To the reader: each result here is what a machine-learned model estimates the named functional would give, not a calculation or measurement. Some random noise has been added.

The ML-predicted r2SCAN+rVV10 value of the interfacial work of separation for V(110) on rutile-type TiO2(100) with oxygen at 3.7 atoms per nm² where the two meet (remark: this method failed a lab check: a work of adhesion's change between two substrates) is 2.58 J/m2.
ML-predicted r2SCAN+rVV10 film-substrate work of separation (including relaxation, with the impurity remaining on the surface where it is more stable) for Bi(0001) on LaScO3(010) with chlorine impurities at 7.6e14 cm⁻² where the two meet (remark: this method failed a lab check: a work of adhesion's change between two substrates): 1.59 J/m2.
For a film of Ru(0001) on B-terminated ZrB2(0001) with an amount of boron equivalent to 1/2 ML at the interface (remark: this method has passed no lab check, and failed one on pairs that react), we find the ML-predicted r2SCAN+rVV10 separation energy per unit area (after relaxation, impurity kept on the side that minimizes the energy) to be 4.48 J/m2.
For the RuAl(110)/YB2(10-11) interface after the addition of 0.19 ML of oxygen (remark: this method has passed no lab check, and failed one on pairs that react), ML-predicted r2SCAN+rVV10 gives the relaxed separation work as 2.4 J/m2.
Property: relaxed separation energy per unit area; system: TiN(001) bonded to Mo5Si3(101) with a sheet density of 2.9e14 zirconium atoms per cm² in between (remark: this method has passed no lab check, and failed one on pairs that react); ML-predicted r2SCAN+rVV10 value: 1.9 J/m2.
